# Surrogate-model predictions for known or invented materials (not first-principles results)

Within ML-r2SCAN meta-GGA, Ca₂CrPt₃Sr₂Zn₂ [Pmma, no. 51] is found to have a lowest-energy plasmon of 9.8 eV.

Within ML-r2SCAN meta-GGA, K₆O₆Os [R-3, no. 148] is found to have an electron mass parallel to the c-axis of 12.5 m0.

Zr4GaC2Sb [P-6m2] was studied in ML-r2SCAN meta-GGA, where its resistivity–mean free path product along the best axis equals 12.9 ×10⁻¹⁶ Ω m².

Within ML-r2SCAN shifted to the HSE06 gap, O₆PtSbSc [P-31c, no. 163] is found to have an optical absorption edge at 1 μm⁻¹ (direct transitions only) of 3.93 eV.